Estimated by a model fitted to DFT

1. γ-Sr2GeSe4(100) covered by α-SrTa2O6(001): estimated r2SCAN+rVV10 work of separation 0.79 J/m²
2. cubic FeSi(100) covered by tetragonal MgF2(110): estimated r2SCAN+rVV10 work of separation 0.71 J/m²
3. Fm-3m Pt(100) on Fm-3m CdO(100): estimated r2SCAN+rVV10 (remark: this method failed a lab check: work of separation) work of separation 1.66 J/m²
4. cubic ZrOS(110) covered by tetragonal CuAl2(101): estimated r2SCAN+rVV10 (remark: this method failed a lab check: work of separation) work of separation 1.16 J/m²
5. hexagonal InGaO3(0001) covered by orthorhombic LaScO3(100): estimated r2SCAN+rVV10 work of separation 1.79 J/m²
6. I4/mmm HfH2(101) on P4/mbm V3B2(110): estimated r2SCAN+rVV10 work of separation 3.72 J/m²
7. cubic NaF(100) covered by tetragonal LaCuOS(001): estimated r2SCAN+rVV10 work of separation 0.45 J/m²
8. trigonal MgO2H2(0001) covered by TiO2(101) [P42/mnm]: estimated r2SCAN+rVV10 work of separation 0.45 J/m²
9. Cd(0001) on top of corundum-type Al2O3(01−12): estimated r2SCAN+rVV10 (remark: this method failed a lab check: a work of adhesion's change between two substrates) work of separation 0.56 J/m²
10. perovskite GdGaO3(110) covered by L12 VRh3(111): estimated r2SCAN+rVV10 (remark: this method failed a lab check: work of separation) work of separation 2.16 J/m²
11. Zn(0001) on Ti2N(101) (anti-rutile structure): estimated r2SCAN+rVV10 (remark: this method has passed no lab check, and failed one on pairs that react) work of separation 2.53 J/m²
12. orthorhombic Nb3B4(101) covered by orthorhombic MoP2(010): estimated r2SCAN+rVV10 work of separation 3.24 J/m²
13. zinc-blende BeTe(110) covered by tetragonal Na2HgO2(001): estimated r2SCAN+rVV10 work of separation 0.24 J/m²
14. P21/c Ca3WO6(001) on Fd-3m MgAl2O4(100): estimated r2SCAN+rVV10 work of separation 2.61 J/m²
15. hexagonal Nb2AlC(0001) covered by cubic LaPt2(110): estimated r2SCAN+rVV10 work of separation 4.15 J/m²
16. monoclinic MgV2O6(001) covered by TiSi2(001) [Fddd]: estimated r2SCAN+rVV10 (remark: this method failed a lab check: work of separation) work of separation 1.35 J/m²